* a-Ge26As10Te6S58: ML-r²SCAN+D3 (remark: a learned potential made the glass) formation energy per atom (ΔEf) -0.2 eV per atom
* amorphous Si63Al37 oxynitride with 30% N: ML-r²SCAN (remark: a learned potential made the glass) formation energy per atom (ΔEf) -2.3 eV per atom